Task: estimate the ML-r2SCAN+rVV10 result for Bi₂Se₃O₁₀(110) on a ferroelectric orthorhombic ZrO₂(100) substrate (remark: this method failed a lab check).
Answer: work of separation 0.8 J/m²

Task: estimate the ML-r²SCAN result for Fe₆₈Co₂₈Nb₄ amorphous alloy (remark: a learned potential made the glass; the modulus is about 15% above a fully relaxed glass's).
Answer: Young's modulus 156 GPa

Q: What does ML-r²SCAN give for Mn₂Nb₅B₈ [Cmmm]?
A: The formation energy is -0.7 eV per atom.

Q: What does ML-r²SCAN give for MoW₆Fe [Cmmm]?
A: The plasma frequency is 4.8 eV.

Task: estimate the ML-r2SCAN with HSE06's shift result for amorphous Si58Al25Y17 oxynitride with 44% N (remark: a learned potential made the glass; this method failed a lab check).
Answer: predicted Tauc gap 4.8 eV

Q: What does ML-HSE06 give for a substitutional boron impurity at the silicon site in AlMgLiSi₃As₆ [Cc] (remark: further charges may be stable)?
A: The transition level above valence band (0/-1) is 0.1 eV.

Task: estimate the ML-r2SCAN+rVV10 result for Sn(100) bonded to TaSi₂(10−11) (C40 type) (remark: this method failed a lab check).
Answer: work of separation 1.8 J/m²

Q: What does ML-r²SCAN give for the (110) surface of PrOs4Si2 [Cmmm]?
A: The work function is 3.8 eV.

Task: estimate the ML-r2SCAN+rVV10 result for Bi(0001) on SiO2(001) (α-cristobalite structure) (remark: this method failed a lab check).
Answer: work of separation 0.8 J/m²

Task: estimate the ML-r²SCAN result for Hf3Ni4As4 [I-42m] (temperature: 300).
Answer: mean lattice thermal conductivity with one isotope of each element at 300 K by the Boltzmann equation in r2SCAN 8 W/(m K)

Task: estimate the ML-r2SCAN+rVV10 with HSE06 band edges result for GaTaO₄(110) (P2/c) with a Mn₃Ga(001) overlayer (remark: this method failed a lab check).
Answer: electron barrier 1.2 eV

Task: estimate the ML-HSE06 result for W₇RhSe₁₆ [Amm2].
Answer: predicted band gap 0.0 eV